Approximate values from a learned model for possibly hypothetical materials

ML-r2SCAN shifted to the HSE06 gap run on orthorhombic Rh2HfO5 in Cmc2_1, No. 36 finished: birefringence Δn at 589 nm = 0.207
ML-r²SCAN run on orthorhombic LaScIrZn in Amm2, No. 38 finished: lowest plasmon excitation energy = 12.6 eV